A fitted model's guesses (not simulated directly).

With ML-r2SCAN, we obtain for Al2SiO5 (Pbam) an electron Fröhlich coupling constant of 1.7.

Calculations on ZrMo2S6 (zirconium molybdenum sulfide) (P-1) (temp. 300 K) with ML-r2SCAN+rVV10 yield an anharmonic phonon linewidth as a percentage of phonon frequency (weighted by heat capacity) of 0.8.

With ML-HSE06, we obtain for indium substituting for tin in beta-SnB4O7 (remark: further charges may be stable) a charge-state transition level (+/0) under the CBM of 3.5 eV.

Calculations on the Mg-Zn-In compound Mg3ZnIn2 (P-3m1) with ML-r2SCAN yield an energy of the lowest-lying plasmon of 12 eV.

Calculations on NaLi3Ga3CuO12 (Cm) with ML-r2SCAN yield a maximum on-site magnetic moment of 0.8 μ_B.

With ML-r2SCAN with spin–orbit coupling, we obtain for Li4As5P5Au (P-1) a valence-band spin-splitting energy of 0.0 meV.

With ML-r2SCAN, we obtain for Hf4VGaCu12Ru5 (I-4) (remark: probably metallic, and in good metals electrons carry most of the heat) a κL,min of 1.0 W/m-K.

Calculations on BaLa2As3 (P-3m1) with ML-r2SCAN+rVV10 yield an ε2^inter(0.75 eV) of 11.

Calculations on LaMg5Zn2 (Immm) with ML-r2SCAN yield a Debye-averaged speed of sound of 3.0 km/s.

Calculations on Ca6TaO8 (Fm-3m) with ML-r2SCAN yield a CIE L* of 32.

With ML-r2SCAN+rVV10, we obtain for La2NH2 (P-3m1) a lowest principal unscreened plasma frequency of 2.8 eV.

With ML-r2SCAN, we obtain for the La-Pt-Au compound La6Pt2Au (Pm) a lowest principal unscreened plasma frequency of 1.7 eV.